Estimates, from a fitted model

# ML-estimated fundamental gap [eV]; ML-estimated highest phonon frequency [cm⁻¹]; ML-estimated thermal conductivity [W m⁻¹ K⁻¹]
Cl1 Gd1 K3 N3 O10 | 4.19 1400 1.17
Ag2 Ge2 Hg1 S6 | 2.16 430 0.454
In2 S6 Sn1 Tl2 | 2.08 350 0.74
CsGeF3 | 5.20 540 0.93
rhombohedral Sn1.5642Ge0.4158Se3 (R-3, No. 148) | 1.08 260 0.83
Ca1 Cu1 Na1 O3 | 1.71 670 3.56
Ba5VSb2O11 | 2.17 760 1.33
Ca2.25Ni0.75Sb2 | 0.52 240 4.32